# A fitted model's guesses for real and hypothetical materials (not simulated directly)

compound	space group	functional	c_V(298 K) [J/(g K)]
MgTcO3	R3c	ML-r2SCAN	0.542
GaVO4	P-1	ML-r2SCAN	0.582
FeSbSe	P21/c	ML-r2SCAN	0.268
NiWO4	P21/c	ML-r2SCAN	0.363
Sr14ScAg14Po7S8F15	P21	ML-r2SCAN	0.290
CuAuGa2S4	Fmm2	ML-r2SCAN	0.340
GaSc2	P63/mmc	ML-r2SCAN	0.444
EuTc2As2	I4/mmm	ML-r2SCAN	0.237
FeHf2S5	C2/c	ML-r2SCAN	0.316
LaRh2As2	I4/mmm	ML-r2SCAN	0.240
Pr2Y2Er2CuPo5O5	P21/c	ML-r2SCAN	0.197
RbPt2IrSe6	P63/mcm	ML-r²SCAN+rVV10	0.205
C34H32N2O4	P1	ML-r2SCAN	1.16
MgGaAlO4	P-1	ML-r2SCAN	0.655
Sc2Pd2GaSn	I-42d	ML-r2SCAN	0.289
La3ThO5N	P21/m	ML-r2SCAN	0.291